Surrogate-model predictions

{"compound": "4H-SiC", "system": "selenium-for-silicon substitution neighboring a fluorine-for-carbon substitution", "method": "estimated HSE", "remark": "shallow levels aren't counted", "E_CBM - E(2+/3+) [eV]": 2.09}
{"compound": "bixbyite In₂O₃", "space_group": "Ia3̄", "system": "yttrium-for-indium substitution neighboring an iron-for-indium substitution", "method": "ML-HSE", "E_b (positive if bound) for (Fe_In-Y_In)¹⁻ formed from Fe_In¹⁻ + Y_In⁰ [eV]": 0.03}
{"compound": "cubic InP", "space_group": "F4̄3m", "system": "lithium-for-indium substitution neighboring a carbon-for-phosphorus substitution", "method": "ML-estimated HSE", "E_b (positive if bound) for neutral defects [eV]": 0.72}
{"compound": "diamond-cubic Ge", "space_group": "Fd3̄m", "system": "diffusion of germanium-site iron via germanium vacancies, q=0", "method": "estimated HSE", "migration barrier [eV]": 0.99}
{"compound": "α-quartz SiO₂", "space_group": "P3₂21", "system": "chromium interstitial neighboring a strontium-for-silicon substitution", "method": "ML-HSE", "E_b (positive if bound) for (Sr_Si-Crᵢ)⁰ formed from Sr_Si¹⁻ + Crᵢ¹⁺ [eV]": 3.51}
{"compound": "alpha-Al₂O₃", "space_group": "R3̄c", "system": "nitrogen-for-oxygen substitution neighboring an iron-for-aluminum substitution", "method": "ML-HSE", "E_b (positive if bound) for (Fe_Al-N_O)³⁺ formed from Fe_Al¹⁺ + N_O²⁺ [eV]": 0.63}
{"compound": "h-BN", "system": "titanium-for-boron substitution neighboring a niobium-for-boron substitution", "method": "ML-estimated HSE", "E_b (positive if bound) for (Nb_B-Ti_B)¹⁻ formed from Nb_B⁰ + Ti_B¹⁻ [eV]": 1.43}
{"compound": "monoclinic HfO2", "space_group": "P21/c", "system": "Sn on Hf's site next to interstitial K", "method": "ML-HSE", "E_b (positive if bound) for (Sn_Hf-Kᵢ)¹⁺ formed from Sn_Hf⁰ + Kᵢ¹⁺ [eV]": 0.22}
{"compound": "rutile GeO₂", "space_group": "P4₂/mnm", "system": "migration of the boron interstitial, q=+3", "method": "ML-predicted r²SCAN", "migration barrier [eV]": 0.97}
{"compound": "zinc-blende AlAs", "space_group": "F-43m", "system": "Br on As's site next to Na on Al's site", "method": "ML-HSE", "E_b (positive if bound) for (Br_As-Na_Al)⁰ formed from Br_As²⁺ + Na_Al²⁻ [eV]": 2.17}
{"compound": "ordered Hf₀.₅Zr₀.₅O₂", "space_group": "Pc", "system": "zinc-for-hafnium substitution neighboring a carbon-for-oxygen substitution, ordered alloy", "method": "ML-estimated HSE", "remark": "shallow levels aren't counted", "E(4+/5+) - E_VBM [eV]": 0.07}
{"compound": "fluorite CaF₂", "system": "beryllium interstitial neighboring an aluminum-for-calcium substitution", "method": "ML-HSE", "E_b (positive if bound) for neutral defects [eV]": 1.02}